Learned estimates of DFT results for materials that may not exist (not first-principles results):

When a tetragonal Hf₂Si(001) contact on h-YInO₃(112̄0) is calculated with ML-r²SCAN+rVV10 with HSE06 band edges (remark: this method failed a lab check), the Schottky barrier Φn is -0.01 eV.
We ran ML-DFT (r2SCAN) on Rh₃Sb₂Si₂ (I4/m, No. 87) and found that its plasma energy ħω_p is 3.57 eV.
When Pd₁₄MnNb(001) surface (P4/mmm, No. 123) is calculated with ML-DFT (r2SCAN), the E_surf is 1.64 J/m^2.
We ran ML-r²SCAN+rVV10 with HSE06 band edges on a trigonal Pr₂O₃(0001)/tetragonal SrMoO₄(112) junction (remark: 4f levels left out) and found that its valence band offset Ev(Pr₂O₃) − Ev(SrMoO₄) is 1.34 eV.
When HfAlN₂ (P4/mmm, No. 123) is calculated with ML-PBEsol+SOC, the electrical resistivity at 300 K is 15.3 μΩ cm.
When Cl on O's site in BaO (P63/mmc) (in the growth that favours it most) is calculated with ML-r²SCAN with HSE06 band edges (remark: further charges may be stable), the energy of defect formation with the Fermi level at the gap centre is 0.26 eV.
When P63/mmc Ti(10-11) on F-43m SiC(110) is calculated with ML-r²SCAN+rVV10 (remark: this method failed a lab check), the work of separation W_sep is 4.82 J/m^2.
We ran ML-DFT (r2SCAN) on Ga₂Al₇Cu₆MgTb₂ (Cmmm, No. 65) and found that its unscreened plasma frequency ωp from the r²SCAN functional is 4.62 eV.
When the (10-11) surface of ScZnAlGe2 (P3m1) is calculated with ML-BEEF-vdW, on RPBE's structures, the CO adsorption energy (BEEF-vdW) is -0.60 eV.
We ran ML-r²SCAN with HSE06 band edges on the point defect N(S) in CuCsS₄ (P2₁2₁2₁, No. 19) (in the growth limit that most favours this defect) (remark: further charges may be stable) and found that its energy of defect formation with the Fermi level at the gap centre is 2.73 eV.
We ran ML-DFT (r2SCAN) on Ca2Rh2In (C2/c) and found that its plasma energy ħω_p is 2.95 eV.
We ran ML-r²SCAN with HSE06 band edges on a LaPd₃/InGaAs₂(001) Schottky junction (remark: this method failed a lab check) and found that its Schottky barrier Φn is -0.20 eV.